{"formula": "In₄Ti₃O₁₂", "sg": "R3̄", "case": "at 300 kelvin", "xc": "ML-DFT (r2SCAN)", "percentage contribution of tunneling to thermal conductivity": 22}
{"formula": "CaAgZn11", "sg": "C2/m", "xc": "ML-DFT (r2SCAN)", "magnetic moment per atom [μB per atom]": 0.00}
{"formula": "LaRuP", "sg": "P4/nmm", "xc": "ML-r²SCAN+rVV10", "633 nm reflectance [%]": 46}
{"formula": "Sr₂Fe₂P₂Cr", "sg": "P3̄m1", "xc": "ML-DFT (r2SCAN)", "rms Fermi velocity ⟨v_F²⟩^(1/2) [×10⁵ m/s]": 2.7}